{"compound": "W₅₃Y₁₉Zr₁₉Nb₉ glass", "method": "ML-DFT (r2SCAN)", "remark": "a learned potential made the glass; the modulus is about 15% above a fully relaxed glass's", "Young's modulus [GPa]": 94}
{"compound": "76.8SiO₂·17.9MgO·5.3Y₂O₃ glass", "method": "ML-r2SCAN+rVV10", "remark": "a learned potential made the glass", "Young's modulus [GPa]": 77}
{"compound": "28.4Ta₂O₅·50.7SiO₂·20.9La₂O₃ glass", "method": "ML-r2SCAN+rVV10", "remark": "a learned potential made the glass", "Young's modulus [GPa]": 76}
{"compound": "Fe₇₁Ta₁₁Si₁₄P₄ glass", "method": "ML-DFT (r2SCAN)", "remark": "a learned potential made the glass; the modulus is about 15% above a fully relaxed glass's", "Young's modulus [GPa]": 157}
{"compound": "Ga₄₉Ge₁₁Te₂₇Se₁₃ glass", "method": "ML-r2SCAN+rVV10", "remark": "a learned potential made the glass", "Young's modulus [GPa]": 49.5}
{"compound": "Ge₂₇Te₁₆S₅₇ glass", "method": "ML-r2SCAN+rVV10", "remark": "a learned potential made the glass", "Young's modulus [GPa]": 15.2}
{"compound": "Si₄₀N₄₈O₆H₆ glass (ρ = 1.671 g/cm³)", "method": "ML-r2SCAN+rVV10", "remark": "a learned potential made the glass", "Young's modulus [GPa]": 129}
{"compound": "amorphous Sn54Zn25Cu21 oxide", "method": "ML-r2SCAN+rVV10", "remark": "a learned potential made the glass", "Young's modulus [GPa]": 113}
{"compound": "amorphous Ta39W27Ti22Ni12 oxide", "method": "ML-r2SCAN+rVV10", "remark": "a learned potential made the glass", "Young's modulus [GPa]": 70}
{"compound": "64Al₂O₃·16.2La₂O₃·19.8SiO₂ glass", "method": "ML-r2SCAN+rVV10", "remark": "a learned potential made the glass", "Young's modulus [GPa]": 115}
{"compound": "Ta₆₄Ti₉B₂₇ glass", "method": "ML-DFT (r2SCAN)", "remark": "a learned potential made the glass; the modulus is about 15% above a fully relaxed glass's", "Young's modulus [GPa]": 204}
{"compound": "amorphous Al79Sc21 oxide", "method": "ML-r2SCAN+rVV10", "remark": "a learned potential made the glass", "Young's modulus [GPa]": 149}
{"compound": "B₃₈N₂₅H₃₇ glass (at.%, ρ = 2.618 g/cm³)", "method": "ML-r2SCAN+rVV10", "remark": "a learned potential made the glass", "Young's modulus [GPa]": 406}
{"compound": "Sb₆₄C₁₇O₃H₁₆ glass (ρ = 2.075 g/cm³)", "method": "ML-r2SCAN+rVV10", "remark": "a learned potential made the glass", "Young's modulus [GPa]": 44.9}
{"compound": "33.3B₂O₃·66.7HfO₂ glass", "method": "ML-r2SCAN+rVV10", "remark": "a learned potential made the glass", "Young's modulus [GPa]": 98}
{"compound": "amorphous Al97Y3 oxide", "method": "ML-r2SCAN+rVV10", "remark": "a learned potential made the glass", "Young's modulus [GPa]": 160}
{"compound": "amorphous Fe72Ti12P16", "method": "ML-DFT (r2SCAN)", "remark": "a learned potential made the glass; the modulus is about 15% above a fully relaxed glass's", "Young's modulus [GPa]": 143}
{"compound": "amorphous Si11Ge6Se83", "method": "ML-r2SCAN+rVV10", "remark": "a learned potential made the glass", "Young's modulus [GPa]": 11.9}
{"compound": "43.5Nb₂O₅·39.7HfO₂·9.2Ta₂O₅·7.6SiO₂ glass", "method": "ML-r2SCAN+rVV10", "remark": "a learned potential made the glass", "Young's modulus [GPa]": 82}
{"compound": "Ga₁₆In₁₀Si₁₉S₅₅ glass", "method": "ML-r2SCAN+rVV10", "remark": "a learned potential made the glass", "Young's modulus [GPa]": 32.7}
{"compound": "amorphous Sn12S73Se15", "method": "ML-r2SCAN+rVV10", "remark": "a learned potential made the glass", "Young's modulus [GPa]": 12.5}
{"compound": "Zr₈₅Co₁₅ glass", "method": "ML-DFT (r2SCAN)", "remark": "a learned potential made the glass; the modulus is about 15% above a fully relaxed glass's", "Young's modulus [GPa]": 66}
{"compound": "amorphous Si51B34P8Fe7 oxide", "method": "ML-r2SCAN+rVV10", "remark": "a learned potential made the glass", "Young's modulus [GPa]": 47.6}
{"compound": "As₄Sb₅₄Se₄₂ glass", "method": "ML-r2SCAN+rVV10", "remark": "a learned potential made the glass", "Young's modulus [GPa]": 23.9}
{"compound": "65.8In₂O₃·14.4Al₂O₃·19.8TeO₂ glass", "method": "ML-r2SCAN+rVV10", "remark": "a learned potential made the glass", "Young's modulus [GPa]": 103}
{"compound": "amorphous Al50Y39Sr11 oxynitride with 54% N", "method": "ML-r2SCAN+rVV10", "remark": "a learned potential made the glass", "Young's modulus [GPa]": 123}
{"compound": "Fe₆₂Ni₁₆B₂₂ glass", "method": "ML-DFT (r2SCAN)", "remark": "a learned potential made the glass; the modulus is about 15% above a fully relaxed glass's", "Young's modulus [GPa]": 172}
{"compound": "Co₇₂Ta₉B₁₉ glass", "method": "ML-DFT (r2SCAN)", "remark": "a learned potential made the glass; the modulus is about 15% above a fully relaxed glass's", "Young's modulus [GPa]": 186}
{"compound": "amorphous Ga23Ge9Te48Se20", "method": "ML-r2SCAN+rVV10", "remark": "a learned potential made the glass", "Young's modulus [GPa]": 24.5}
{"compound": "Sb₃₉Te₃₇S₂₄ glass", "method": "ML-r2SCAN+rVV10", "remark": "a learned potential made the glass", "Young's modulus [GPa]": 20.5}
{"compound": "71.8PbO·25Al₂O₃·3.2In₂O₃ glass", "method": "ML-r2SCAN+rVV10", "remark": "a learned potential made the glass", "Young's modulus [GPa]": 47.0}
{"compound": "amorphous In38S62", "method": "ML-r2SCAN+rVV10", "remark": "a learned potential made the glass", "Young's modulus [GPa]": 41.5}